## TlTaF6 [R-3m]
ML-DFT (r2SCAN) results
effective mass of holes: 1.89 mₑ

## Sr2InAsO6 [P21/c]
ML-DFT (r2SCAN) results
effective mass of holes: 2.72 mₑ

## MgAu8In2 [Immm], (001) facet
ML-DFT (r2SCAN) results
ΔE_ads(HCOO) at the r²SCAN level: -1.24 eV

## Ca2As2O7 [Fmmm]
ML-DFT (r2SCAN) results
G: 43.7 GPa

## In0.75Al0.25As/In0.875Al0.125As0.8125P0.1875 heterostructure, strained to InP (110)
ML-HSE06 with spin–orbit coupling results
remark: this method failed a lab check
VBO (In0.75Al0.25As − In0.875Al0.125As0.8125P0.1875): -0.01 eV

## amorphous Zn0.55Sn0.22Ga0.12In0.11O1.335
ML-r2SCAN+rVV10 results
remark: a learned potential made the glass
formation energy: -1.70 eV per atom

## silica [I-42d], N atom occupying an O lattice site (N_O)
ML-hybrid DFT (HSE06) results
remark: further charges may be stable
E(0/-) - E_VBM: 3.94 eV

## Fe/β-Ga2O3(100) stack
ML-DFT (r2SCAN) results
interfacial energy per unit area (γ_int): 3.57 J m-2